crystal	space group	functional	r2SCAN band gap without spin-orbit coupling [eV]
Na3SbF8	C222, orthorhombic	ML-r2SCAN	4.79
CH6O8P2Pu	C2/m, monoclinic	ML-r2SCAN	1.65
O8H9HgS	P21/c	ML-r2SCAN	3.43
Ba6Hf3O10(O2)2	C2/c, monoclinic	ML-r2SCAN	3.58